# Properties predicted by machine learning for possibly hypothetical materials (not calculations)

Within ML-r2SCANh, LiLuW₂O₈ in P2/c is found to have a heat of formation of -2.74 eV/atom.

Within ML-r²SCAN, Ti6IrN4 in Cmcm is found to have a heat of formation of -1.65 eV/atom.

Mn₄In₃GaGe₂Ir₈C₆ in P3̄m1 was studied in ML-r²SCAN, where its heat of formation equals -0.09 eV/atom.

YCu4Si2 in P42/mnm was studied in ML-r²SCAN, where its heat of formation equals -0.40 eV/atom.

Within ML-r²SCAN, TiCu₅Fe₂ in P4/mmm is found to have a heat of formation of 0.03 eV/atom.

Sn₄SbTe₅ in I4̄2m was studied in ML-r2SCAN+rVV10, where its heat of formation equals -0.17 eV/atom.

LaEuCoH₆ in F4̄3m was studied in ML-r²SCAN, where its heat of formation equals -0.60 eV/atom.

Zr₃MoN₆ in I4̄3m was studied in ML-r²SCAN, where its heat of formation equals -1.28 eV/atom.

Within ML-r²SCAN, Ca₂ScAlS₅ in Cmc2₁ is found to have a heat of formation of -2.05 eV/atom.

Within ML-LDA, Ta₁₂Ti₆NbMo₂W₁₀ in Pmma is found to have a heat of formation of -0.09 eV/atom.

SrV₆O₁₁ in P6₃/mmc was studied in ML-r²SCAN, where its heat of formation equals -2.74 eV/atom.

Y₃Pt₄Si₆ in P2₁/m was studied in ML-r²SCAN, where its heat of formation equals -1.09 eV/atom.